# Learned estimates of DFT results for materials that may not exist (not first-principles results)

Compound & Symmetry & System & Method & Remark & Result \\
\hline
tetragonal AuPb$_4$La$_3$ & #123 & - & ML-r2SCAN+rVV10 & - & estimated VBM–CBM gap 0.00 eV \\
hexagonal LaCoSi$_5$Ni$_4$ & #173 & - & ML-r²SCAN & - & formation enthalpy -0.57 eV atom⁻¹ \\
Hf4I3N4Cl & Cc & - & ML-r²SCAN & - & compression modulus 32.9 GPa \\
CdSb-type ZnAs (010)/monoclinic InGa$_3$N$_4$ (010) [wurtzite (11-20)] interface & - & - & ML-r2SCAN+rVV10 with HSE06 band edges & - & valence band offset E$_v$(ZnAs) − E$_v$(InGa$_3$N$_4$) 1.42 eV \\
triclinic TiCaO$_3$ & #1 & - & ML-r2SCAN, without spin-orbit coupling, over all directions & - & effective mass of electrons 1.94 m0 \\
monoclinic NbLaF$_7$ & #4 & (001) face, from the bulk band edges & ML-r2SCAN+rVV10 & - & VBM depth below vacuum 5.32 eV \\
orthorhombic FeY$_4$Ge$_8$ & #25 & (100) face & ML-r²SCAN & - & vacuum work function 3.89 eV \\
rhombohedral As$_8$Ge$_3$PS$_4$ & #166 & - & ML-r²SCAN & - & plasma frequency 3.24 eV \\
hexagonal Sc & #194 & isolated Sr solute atom & ML-r²SCAN & - & impurity solution energy relative to its pure element 1.59 eV \\
Sr$_{0.5}$Pb$_{0.5}$ZrO$_3$/Sr$_{0.5}$Ca$_{0.5}$HfO$_3$, strained to BiLuO$_3$ (001) & - & - & an ML model of a dielectric-dependent hybrid + spin-orbit coupling & this method failed a lab check & conduction band offset E$_c$(Sr$_{0.5}$Ca$_{0.5}$HfO$_3$) − E$_c$(Sr$_{0.5}$Pb$_{0.5}$ZrO$_3$) 0.89 eV \\
S impurity in Ta at T = 600 K & - & - & ML-r²SCAN & - & GB segregation free energy -2.33 eV \\
a-B-Ba-O (cation ratio B:Ba = 54:46) & - & - & ML-r2SCAN with HSE06's shift & a learned potential made the glass; this method failed a lab check & estimated optical band gap E$_g$ from the Tauc plot 5.69 eV \\
amorphous SiO2/HfO2 with an oxide layer of 75% P and 25% Ti & - & - & ML-r²SCAN & a learned potential made the glass; this method failed a lab check; the HfO2 is largely crystalline & shift in threshold voltage -0.424 V \\
amorphous Cu44Ba29Si16Ca11 oxide & - & - & ML-r2SCAN+rVV10 & a learned potential made the glass & tensile modulus 54 GPa \\
Ag(001) on Bi2O3(010) (bismite structure) & - & - & ML-r2SCAN+rVV10 with HSE06 band edges & - & Schottky barrier Φ$_n$ 1.19 eV \\
orthorhombic GaMgGeN$_3$ & #20 & temperature: 300 & ML-r²SCAN & - & κ$_L$ (avg., isotopically pure, 300 K, r2SCAN-BTE) 83 W/m·K \\